ML estimates for known or invented materials.

Cd2 Hg1 Mg1 Se4 (I-42m, #121), point defect Li_Cd, under the most favorable growth conditions for the defect by ML-r2SCAN+rVV10 with HSE06 band edges (remark: further charges may be stable) → defect formation energy E^f for a mid-gap Fermi level 0.41 eV
V2RhIrAs2 (Pm), Ni on As's site, in the growth that favours it most by ML-r2SCAN with HSE06 band edges (remark: further charges may be stable) → defect formation energy E^f for a mid-gap Fermi level 2.72 eV
Ca3 Gd4 S21 Si3 Zr3 (Fmm2, #42), point defect V_Zr, under the most favorable growth conditions for the defect by ML-r2SCAN with HSE06 band edges (remark: further charges may be stable) → defect formation energy E^f for a mid-gap Fermi level 2.17 eV
Cu2 Ge1 O3 (Cc, #9), point defect C_O by an ML model of the study of a defect (r2SCAN, against HSE06's band edges) (remark: further charges may be stable) → defect formation energy at mid-gap under the most favorable growth conditions 3.98 eV
Ge1 O6 Y2 Zn1 (Pca2_1, #29), point defect H_i, under the most favorable growth conditions for the defect by ML-r2SCAN with HSE06 band edges (remark: further charges may be stable) → defect formation energy E^f for a mid-gap Fermi level 0.55 eV
La3 O6 Sn1 (R-3, #148), point defect H_i by an ML model of the study of a defect (r2SCAN, against HSE06's band edges) (remark: further charges may be stable) → defect formation energy at mid-gap under the most favorable growth conditions 0.69 eV
Sm2Ti2O5S2 (I4/mmm), La on Sm's site, in the growth that favours it most by ML-r2SCAN with HSE06 band edges (remark: further charges may be stable) → defect formation energy E^f for a mid-gap Fermi level 0.00 eV
Ga2 N4 Sr3 (Pnna, #52), point defect H_i by an ML model of the study of a defect (r2SCAN+rVV10, against HSE06's band edges) (remark: further charges may be stable) → defect formation energy at mid-gap under the most favorable growth conditions 0.45 eV
Ca2 O12 Sn3 Sr4 (P2_1/m, #11), point defect Sb_Sn by an ML model of the study of a defect (r2SCAN, against HSE06's band edges) (remark: further charges may be stable) → defect formation energy at mid-gap under the most favorable growth conditions -0.72 eV
Sr2GaSiP (P21/m), B on Si's site, in the growth that favours it most by ML-r2SCAN+rVV10 with HSE06 band edges (remark: further charges may be stable) → defect formation energy E^f for a mid-gap Fermi level 2.77 eV
Ge3 Si13 (P1, #1), point defect Sn_Ge by an ML model of the study of a defect (r2SCAN, against HSE06's band edges) (remark: further charges may be stable) → defect formation energy at mid-gap under the most favorable growth conditions 0.48 eV
CdZn2BeTe4 (I-4), interstitial Fe by an ML model of the study of a defect (r2SCAN+rVV10, against HSE06's band edges) (remark: further charges may be stable) → defect formation energy at mid-gap under the most favorable growth conditions 2.49 eV
MgSiAsP (I212121), interstitial S by an ML model of the study of a defect (r2SCAN, against HSE06's band edges) (remark: further charges may be stable) → defect formation energy at mid-gap under the most favorable growth conditions 2.73 eV
Ag2 Ba1 Ge1 S4 (I-42m, #121), point defect Ge_Ag, under the most favorable growth conditions for the defect by ML-r2SCAN+rVV10 with HSE06 band edges (remark: further charges may be stable) → defect formation energy E^f for a mid-gap Fermi level 1.40 eV
Al2 Ca1 O4 (P2_1/c, #14), point defect H_i, under the most favorable growth conditions for the defect by ML-r2SCAN with HSE06 band edges (remark: further charges may be stable) → defect formation energy E^f for a mid-gap Fermi level 0.95 eV
Be1 Cd1 Ge2 P4 (I-42m, #121), point defect Tl_Cd by an ML model of the study of a defect (r2SCAN+rVV10, against HSE06's band edges) (remark: further charges may be stable) → defect formation energy at mid-gap under the most favorable growth conditions 0.33 eV